Estimated by a model fitted to DFT

Task: estimate the ML-estimated r2SCAN+rVV10 result for Ni₂In₃(01-11) (P-3m1) on PrHg(110) (Pm-3m).
Answer: ideal work of separation (W_sep) 1.91 J m-2

Task: estimate the ML-estimated r2SCAN+rVV10 result for Fm-3m Au(111) on Cmcm YGe3(021).
Answer: ideal work of separation (W_sep) 2.05 J m-2

Task: estimate the ML-estimated r2SCAN+rVV10 result for FeSn(0001) (P6/mmm) on Ti₂GaC(0001) (P6₃/mmc).
Answer: ideal work of separation (W_sep) 4.3 J m-2

Task: estimate the ML-estimated r2SCAN+rVV10 result for Zr₅Te₆(11-20) (P-3m1) on Pt₂Ge₃(201) (Pnma).
Answer: ideal work of separation (W_sep) 1.92 J m-2

Task: estimate the ML-estimated r2SCAN+rVV10 result for BaNb₄O₆(100) (P4/mmm) on Cr₃C₂(101) (Pnma).
Answer: ideal work of separation (W_sep) 3.56 J m-2

Task: estimate the ML-estimated r2SCAN+rVV10 result for the Ti-terminated 211 MAX-type Ti₂SC(0001)/W(110) interface (remark: this method has passed no lab check, and failed one on pairs that react).
Answer: separation work 4.99 J m-2

Task: estimate the ML-estimated r2SCAN+rVV10 result for TiCoSb(110) (F-43m) on K₂Te(111) (Fm-3m).
Answer: ideal work of separation (W_sep) 0.54 J m-2

Q: What does ML-estimated r2SCAN+rVV10 give for Ti₃Ge(110) (I-4) on YAg(111) (Pm-3m)?
A: The ideal work of separation (W_sep) is 2.36 J m-2.

Task: estimate the ML-estimated r2SCAN+rVV10 result for Cu(100) (Fm-3m) on SrCaGe(100) (Pnma) (remark: this method failed a lab check: work of separation).
Answer: ideal work of separation (W_sep) 1.17 J m-2

Q: What does ML-estimated r2SCAN+rVV10 give for CaCN₂(01-12) (R-3m) on LiBr(100) (Fm-3m)?
A: The ideal work of separation (W_sep) is 0.41 J m-2.

Q: What does ML-estimated r2SCAN+rVV10 give for Ba(110) on Pt-ended PtCoO2(0001) (delafossite structure) (remark: this method has passed no lab check, and failed one on pairs that react)?
A: The separation work is 3.51 J m-2.

Q: What does ML-estimated r2SCAN+rVV10 give for Ge₂ON₂(110) (Cmc2₁) on Bi₂SiO₅(100) (Cmc2₁)?
A: The ideal work of separation (W_sep) is 2.16 J m-2.

Task: estimate the ML-estimated r2SCAN+rVV10 result for GaS(0001) (P6₃/mmc) on SrY₂O₄(100) (Pnma).
Answer: ideal work of separation (W_sep) 0.38 J m-2

Q: What does ML-estimated r2SCAN+rVV10 give for DyH₂(110) (Fm-3m) on NbGa₃(001) (I4/mmm)?
A: The ideal work of separation (W_sep) is 1.93 J m-2.

Task: estimate the ML-estimated r2SCAN+rVV10 result for CuAl₂(110) (I4/mcm) on Sr₃Sn₂O₇(100) (Cmcm) (remark: this method failed a lab check: work of separation).
Answer: ideal work of separation (W_sep) 1.52 J m-2

Q: What does ML-estimated r2SCAN+rVV10 give for Ge(100) (Fd-3m) on InN(10-10) (P6₃mc)?
A: The ideal work of separation (W_sep) is 1.64 J m-2.